compound, symmetry, case, functional, remark, result
Y4Pt2BrCl, P4/mmm, -, ML-r2SCAN, -, estimated E_g 0.00 eV
CaCu4Ag8, I4/mmm, -, ML-r2SCAN, -, estimated E_g 0.00 eV
Cs4La4Mn2V4O23, Pbam, -, ML-r²SCAN+rVV10, -, shear modulus G 27.6 GPa
BaTiO3/Ba0.5Pb0.5Zr0.75Hf0.25O3 on LaScO3(001), -, -, an ML model of a dielectric-dependent hybrid + SOC, this method failed a lab check, valence band offset ΔE_v (positive if lower in Ba0.5Pb0.5Zr0.75Hf0.25O3) -0.19 eV
Mn2WSe2S4, P3m1, -, ML-r²SCAN+rVV10, -, ħω_p 0.88 eV
PtV in contact with a-HfO2, -, -, ML-r2SCAN, a learned potential made the glass; this method failed a lab check, WF_eff 4.22 eV
RbCl (100) with a BiO2 (100) overlayer, -, -, ML-r²SCAN+rVV10, this method failed a lab check, work per unit area to separate the interface into two free surfaces 0.34 J m⁻²
manganese metal, I-43m, Pd at infinite dilution, ML-r2SCAN, -, heat of solution with respect to the pure elemental solute -0.81 eV
Os (0001) bonded to MnP-type PtSi (011), -, -, ML-r²SCAN+rVV10, this method failed a lab check, reversible work per unit area to separate the interface into two free surfaces 3.50 J m⁻²
Nb6WFe5, Cmmm, -, ML-r2SCAN, -, bulk modulus B_0 180 GPa
CuPd (110) bonded to lithium metasilicate-type Li2SiO3 (100), -, -, ML-r²SCAN+rVV10 with HSE06 band edges, -, Schottky barrier to the conduction band 3.69 eV
InxGa1−xAs (x = 0.1875)–AlxGa1−xSb (x = 0.1875) heterointerface grown on InAs(110), -, -, ML-HSE06 + SOC, this method failed a lab check, valence band offset ΔE_v (positive if lower in Al0.1875Ga0.8125Sb) -0.32 eV